Estimates, from a fitted model

# ML-estimated band gap [electron volts]; ML-estimated enthalpy of formation ΔH_f [eV/atom]; ML-estimated bulk modulus [GPa]
EuBa(GeO3)2 | 2.65, -2.63, 82
KSn2P3 | 1.35, -0.31, 34.7
SrLu2S4 (Pnma) | 3.02, -2.37, 71
Sr3Y2Ho2As4S19 | 2.19, -1.36, 43.0
BaAlCr2H6SO5 | 2.62, -1.58, 50
Rb3Nb9(TeO8)4 | 3.34, -2.37, 73
LiMgP0.68V0.32O4 | 3.63, -2.77, 93
BaCu2Si0.98Ge0.02Se4 | 2.50, -0.93, 54
BaCo4O7 | 1.08, -1.60, 138
Cs2NaSbBr6 | 2.49, -1.47, 15.5
In3AlAs4 | 0.95, -0.37, 63
RbLaS3 | 2.72, -1.74, 32.6
CsNa0.2Ag0.8Cl2 | 3.94, -1.63, 20.5
K3InSb2 | 0.89, -0.50, 18.1
As4(SeO)3 | 2.22, -0.67, 17.7
Ca0.24Be0.76N2O6 | 4.76, -0.91, 21.7
Ag2Hg0.6Cd0.4Se2 | 0.87, -0.24, 54
GaP0.47As0.53 | 1.98, -0.46, 80
SrNiTa3.95Ru0.05O12 (Cmmm) | 3.27, -2.93, 183
Ca2ZnAs2 | 1.49, -1.04, 53
Mo0.2Sn0.8S2 | 1.56, -0.53, 34.2
Cd2.8Zn0.2As2 | 0.29, -0.14, 57
Ag1.83Au0.1Zn0.98Si1.03S4 | 3.10, -0.63, 68
Ag3SBr0.38I0.62 | 1.00, -0.21, 44.3